Values estimated by a neural network:

With ML-r2SCAN+rVV10 with HSE06 band edges, we obtain for Pm-3m BaMoO3(100) on Fm-3m SrO(100) (remark: this method failed a lab check) an E<sub>c</sub> − E<sub>F</sub> at the interface of 1.38 eV. With ML-r2SCAN+rVV10 with HSE06 band edges, we obtain for zinc-blende ZnTe(110) covered by TaN(10-10) (P-6m2) (remark: this method failed a lab check) an E<sub>c</sub> − E<sub>F</sub> at the interface of 1.68 eV. Calculations on tetragonal MgAs<sub>4</sub>(100) covered by orthorhombic CaAg(010) with ML-r2SCAN+rVV10 with HSE06 band edges (remark: this method failed a lab check) yield an E<sub>c</sub> − E<sub>F</sub> at the interface of 0.60 eV. Calculations on Pm-3m YZn(110) on P4/nmm LaOBr(001), fit 2 with ML-r2SCAN+rVV10 with HSE06 band edges (remark: this method failed a lab check) yield an E<sub>c</sub> − E<sub>F</sub> at the interface of 0.72 eV. Calculations on P63/mmc Cd(0001) on P-4m2 AlInP2(001) [zincblende (100)] with ML-r2SCAN+rVV10 with HSE06 band edges (remark: this method failed a lab check) yield an E<sub>c</sub> − E<sub>F</sub> at the interface of 1.30 eV. Calculations on rhombohedral MgAl<sub>2</sub>Se<sub>4</sub>(0001) covered by fcc Al(100) with ML-r2SCAN+rVV10 with HSE06 band edges (remark: this method failed a lab check) yield an E<sub>c</sub> − E<sub>F</sub> at the interface of 0.77 eV. Calculations on tetragonal ScVO<sub>4</sub>(100) covered by monoclinic CuAl(001) with ML-r2SCAN+rVV10 with HSE06 band edges (remark: this method failed a lab check) yield an E<sub>c</sub> − E<sub>F</sub> at the interface of 0.31 eV. With ML-r2SCAN+rVV10 with HSE06 band edges, we obtain for cubic RbGeI<sub>3</sub>(100) covered by fcc Co(100) (remark: this method failed a lab check) an E<sub>c</sub> − E<sub>F</sub> at the interface of 0.72 eV. With ML-r2SCAN+rVV10 with HSE06 band edges, we obtain for Fm-3m Cu(100) on Pmn21 Ag3PS4(100) (remark: this method failed a lab check) an E<sub>c</sub> − E<sub>F</sub> at the interface of 0.92 eV. Calculations on cubic Cs<sub>2</sub>TeCl<sub>6</sub>(100) covered by tetragonal CuAu(001) with ML-r2SCAN+rVV10 with HSE06 band edges (remark: this method failed a lab check) yield an E<sub>c</sub> − E<sub>F</sub> at the interface of 0.99 eV. Calculations on P6/mmm YCu5(0001) on Pnma La2TiO5(001) with ML-r2SCAN+rVV10 with HSE06 band edges (remark: this method failed a lab check) yield an E<sub>c</sub> − E<sub>F</sub> at the interface of 0.87 eV. With ML-r2SCAN+rVV10 with HSE06 band edges, we obtain for trigonal SrGeTeO<sub>6</sub>(0001) covered by hexagonal La(0001) (remark: this method failed a lab check) an E<sub>c</sub> − E<sub>F</sub> at the interface of 0.42 eV. With ML-r2SCAN+rVV10 with HSE06 band edges, we obtain for KZnH<sub>3</sub>(100) (Pm-3m) covered by orthorhombic YGe(001), fit 4 (remark: this method failed a lab check) an E<sub>c</sub> − E<sub>F</sub> at the interface of 0.61 eV. Calculations on orthorhombic HfGeTe<sub>4</sub>(010) covered by hexagonal Mg(10-11) with ML-r2SCAN+rVV10 with HSE06 band edges (remark: this method failed a lab check) yield an E<sub>c</sub> − E<sub>F</sub> at the interface of 0.31 eV. With ML-r2SCAN+rVV10 with HSE06 band edges, we obtain for rhombohedral SbI<sub>3</sub>(10-11) covered by marcasite-type CuSe<sub>2</sub>(010) (remark: this method failed a lab check) an E<sub>c</sub> − E<sub>F</sub> at the interface of 1.14 eV. Calculations on rhombohedral CdCl<sub>2</sub>(0001) covered by CsCl-type NdHg(110), fit 2 with ML-r2SCAN+rVV10 with HSE06 band edges (remark: this method failed a lab check; 4f levels left out) yield an E<sub>c</sub> − E<sub>F</sub> at the interface of 0.20 eV. Calculations on tetragonal BPO<sub>4</sub>(100) covered by cubic LaPd<sub>3</sub>(111) with ML-r2SCAN+rVV10 with HSE06 band edges (remark: this method failed a lab check) yield an E<sub>c</sub> − E<sub>F</sub> at the interface of 2.60 eV. With ML-r2SCAN+rVV10 with HSE06 band edges, we obtain for orthorhombic PbZrO<sub>3</sub>(011) covered by cubic LuS(100) (remark: this method failed a lab check) an E<sub>c</sub> − E<sub>F</sub> at the interface of 0.14 eV. Calculations on trigonal BaMg<sub>2</sub>As<sub>2</sub>(0001) covered by cubic TiW(100) [bcc (100)], fit 2 with ML-r2SCAN+rVV10 with HSE06 band edges (remark: this method failed a lab check) yield an E<sub>c</sub> − E<sub>F</sub> at the interface of 0.15 eV. Calculations on tetragonal CaO<sub>2</sub>(001) covered by cubic ZrRh<sub>3</sub>(100) with ML-r2SCAN+rVV10 with HSE06 band edges (remark: this method failed a lab check) yield an E<sub>c</sub> − E<sub>F</sub> at the interface of 3.30 eV. Calculations on rhombohedral Ba<sub>3</sub>W<sub>2</sub>O<sub>9</sub>(01-12) covered by bcc Nb(100) with ML-r2SCAN+rVV10 with HSE06 band edges (remark: this method failed a lab check) yield an E<sub>c</sub> − E<sub>F</sub> at the interface of 0.75 eV. Calculations on enargite-type Cu<sub>3</sub>PSe<sub>4</sub>(110) covered by trigonal Ta<sub>2</sub>C(10-10) with ML-r2SCAN+rVV10 with HSE06 band edges (remark: this method failed a lab check) yield an E<sub>c</sub> − E<sub>F</sub> at the interface of 0.62 eV. Calculations on tetragonal Ba<sub>2</sub>SnO<sub>4</sub>(001) covered by cubic ZrRu(100) with ML-r2SCAN+rVV10 with HSE06 band edges (remark: this method failed a lab check) yield an E<sub>c</sub> − E<sub>F</sub> at the interface of 0.53 eV. Calculations on Pm-3m TmIn3(100) on Fm-3m CdF2(110) with ML-r2SCAN+rVV10 with HSE06 band edges (remark: this method failed a lab check; 4f levels left out) yield an E<sub>c</sub> − E<sub>F</sub> at the interface of 0.00 eV. Calculations on tetragonal BaTiO<sub>3</sub>(110) covered by fcc Rh(100) with ML-r2SCAN+rVV10 with HSE06 band edges (remark: this method failed a lab check) yield an E<sub>c</sub> − E<sub>F</sub> at the interface of 0.23 eV. With ML-r2SCAN+rVV10 with HSE06 band edges, we obtain for monoclinic TaON(111) covered by hexagonal WN(10-10) (remark: this method failed a lab check) an E<sub>c</sub> − E<sub>F</sub> at the interface of 0.59 eV. With ML-r2SCAN+rVV10 with HSE06 band edges, we obtain for triclinic HfZrO<sub>4</sub>(001) [baddeleyite (001)] covered by bcc Nb(110) (remark: this method failed a lab check) an E<sub>c</sub> − E<sub>F</sub> at the interface of 1.08 eV. With ML-r2SCAN+rVV10 with HSE06 band edges, we obtain for cubic La<sub>2</sub>O<sub>3</sub>(110) covered by trigonal Co<sub>2</sub>AlSi<sub>2</sub>(0001) (remark: this method failed a lab check) an E<sub>c</sub> − E<sub>F</sub> at the interface of 1.62 eV. With ML-r2SCAN+rVV10 with HSE06 band edges, we obtain for wurtzite-stannite Cu<sub>2</sub>MgSiSe<sub>4</sub>(010) covered by hexagonal Pt<sub>2</sub>B(0001) (remark: this method failed a lab check) an E<sub>c</sub> − E<sub>F</sub> at the interface of 1.16 eV. Calculations on zircon-type HfSiO<sub>4</sub>(100) covered by tetragonal Nb<sub>5</sub>Se<sub>4</sub>(110) with ML-r2SCAN+rVV10 with HSE06 band edges (remark: this method failed a lab check) yield an E<sub>c</sub> − E<sub>F</sub> at the interface of 2.13 eV. With ML-r2SCAN+rVV10 with HSE06 band edges, we obtain for ZnWS<sub>4</sub>(010) (P2/c) covered by cubic LaPd<sub>3</sub>(110) (remark: this method failed a lab check) an E<sub>c</sub> − E<sub>F</sub> at the interface of 0.16 eV. Calculations on orthorhombic SrCaSn(001) covered by CsCl-type PrHg(110) with ML-r2SCAN+rVV10 with HSE06 band edges (remark: this method failed a lab check; 4f levels left out) yield an E<sub>c</sub> − E<sub>F</sub> at the interface of 0.36 eV.